Estimates only: a machine-learned model predicted what each named method would give, and no value below is a calculation or measurement. Some random noise has been added.

For Cl on Sb's site next to interstitial vanadium in zinc-blende GaSb (F-43m), ML-estimated HSE06 gives the binding energy (positive if they attract) (between neutral defects) as 1.4 eV.
The ML-estimated HSE06 value of the Eb (> 0 is attractive) for neutral pair from neutral constituents for Cr on B's site next to vanadium on B's site in BN (F-43m) is 0.4 eV.
Within ML-estimated HSE06, the E_b (> 0 is attractive) for neutral defects for zinc on the boron site next to tin on the boron site in hexagonal boron nitride comes to 4.02 eV.
We consider C on Hf's site next to In on Hf's site in HfO2 (Pca21), for which the ML-estimated HSE06 binding energy of the complex for neutral pair from neutral constituents (energy released on pairing) is about 0.8 eV.
The ML-estimated HSE06 value of the binding energy (positive if they attract) (between neutral defects) for a Cl_As-S_i pair in CuAu-type GaInAs2 (ordered mixed crystal) is 1.9 eV.
Note that the ML-estimated HSE06 binding energy of the complex for neutral defects (isolated defects minus complex) for interstitial C adjacent to interstitial Li (C_i–Li_i) in aluminum arsenide is 2.0 eV.
Q: What is the ML-estimated HSE06 binding energy Eb for neutral pair from neutral constituents (energy cost of separating the pair) for the Na(i)–Zn(Al) pair in 2H-AlN? A: 4.8 eV.
At the ML-estimated HSE06 level, the binding energy for neutral defects (positive means attraction) for Br on S's site next to Br on S's site in 2H-WS2 (P63/mmc) is 0.3 eV.
System: Ni in an interstitial position paired with a Ti-site vacancy in anatase TiO₂ (I4₁/amd); functional: ML-estimated HSE06; binding energy (positive if they attract) (between neutral defects): 5.5 eV.
Estimated E_bind (positive means attraction) for neutral pair from neutral constituents for B on Zn's site next to Si on Zn's site in wurtzite ZnO (P63mc) (ML-estimated HSE06): 0.5 eV.
Estimated binding energy (energy released on pairing) for neutral pair from neutral constituents for a defect pair of interstitial Ag and a Se substitutional on O (Agᵢ–Se_O) in rutile (titanium(IV) oxide) (ML-estimated HSE06): about 0.57 eV.
The value we adopt for the ML-estimated HSE06 complex binding energy (energy cost of separating the pair) for neutral pair from neutral constituents of a H–Ag defect pair (H_i–Ag_i) in hafnium silicate (HfSiO4) (#141) is 0.6 eV.
Checked the ML-estimated HSE06 E_bind for neutral defects (> 0 is attractive) for P on Se's site next to interstitial Cu in 2H-WSe2 (P63/mmc) and got 2.0 eV.
